Predictions of a model fitted to DFT.

ML-r2SCAN run on rhombohedral Ni3GaVS8 (R3m) finished: zero-point energy = 45.4 meV per atom
ML-r2SCAN run on monoclinic CuMnTe4 (P2_1/c) finished: zero-point energy = 20.0 meV per atom
ML-r2SCAN run on tetragonal Hf3Nb4GeO11 (P4mm) finished: zero-point energy = 63.8 meV per atom
ML-r2SCAN run on tetragonal GaPO4 (I-4) finished: zero-point energy = 95 meV per atom
ML-r2SCAN run on Sr2CdUO6 (P21/c) finished: zero-point energy = 49.8 meV per atom
ML-r2SCAN run on monoclinic CsNS2O4F2 (P2_1/c) finished: zero-point energy = 87 meV per atom
ML-r2SCAN run on orthorhombic K2NaYO3 (Cmme) finished: zero-point energy = 44.1 meV per atom
ML-r2SCAN run on rhombohedral KIO3 (R3c) finished: zero-point energy = 52.5 meV per atom
ML-r²SCAN+rVV10 run on triclinic RhAsS4 (P-1) finished: zero-point energy = 44.9 meV per atom
ML-r²SCAN+U run on monoclinic BaYV2O5 (Cm) finished: zero-point energy = 58.5 meV per atom
ML-r²SCAN+U+rVV10 run on Cs2HgS2 (I4/mmm) finished: zero-point energy = 21.2 meV per atom
ML-r²SCAN+U run on orthorhombic CrGeS(BS3) (Pnma) finished: zero-point energy = 55.5 meV per atom
ML-r2SCAN run on triclinic Hf15SnO32 (P1) finished: zero-point energy = 68.1 meV per atom
ML-r2SCAN run on Cd4Al6O12Se (I-43m) finished: zero-point energy = 75 meV per atom
ML-r2SCAN run on Ca6PtO8 (P-1) finished: zero-point energy = 58.9 meV per atom
ML-r²SCAN+U run on rhombohedral MgMn2SnO6 (R3) finished: zero-point energy = 68.7 meV per atom
ML-r2SCAN run on hexagonal SrMg3O4 (P-62c) finished: zero-point energy = 66.8 meV per atom
ML-r2SCAN run on tetragonal LaRh2As2 (I4/mmm) finished: zero-point energy = 26.4 meV per atom
ML-r²SCAN+U run on monoclinic CeH2CAs2O6 (C2/m) finished: zero-point energy = 109 meV per atom
ML-r²SCAN+U run on TiMn2CuF10 (C2/m) finished: zero-point energy = 49.8 meV per atom
ML-r2SCAN run on monoclinic Zn5Te2Br6O26 (Pc) finished: zero-point energy = 67.6 meV per atom
ML-r2SCAN run on rhombohedral AuInO2 (R-3m) finished: zero-point energy = 54.6 meV per atom
ML-r²SCAN+rVV10 run on BaMgPF (P4/nmm) finished: zero-point energy = 37.9 meV per atom
ML-r2SCAN run on orthorhombic LaCoGe2 (Cmcm) finished: zero-point energy = 28.0 meV per atom
ML-r²SCAN+U run on BaCoTiO6 (C2) finished: zero-point energy = 67.5 meV per atom
ML-r2SCAN run on Sr5Ge2N4 (Cmce) finished: zero-point energy = 41.6 meV per atom
ML-r²SCAN+U run on triclinic BaSrCaCr2CuF14 (P-1) finished: zero-point energy = 50.8 meV per atom
ML-r²SCAN+rVV10 run on hexagonal InSbS4 (P-6) finished: zero-point energy = 37.5 meV per atom
ML-r²SCAN+rVV10 run on K16Mg2Cd5As10 (P-1) finished: zero-point energy = 21.3 meV per atom
ML-r2SCAN run on rhombohedral Ho6SeO12 (R-3) finished: zero-point energy = 62.8 meV per atom
ML-r2SCAN run on monoclinic Ag2PbMgS4 (P2_1/c) finished: zero-point energy = 31.0 meV per atom
ML-r²SCAN+rVV10 run on hexagonal Cs2Sn2 (P-62m) finished: zero-point energy = 12.8 meV per atom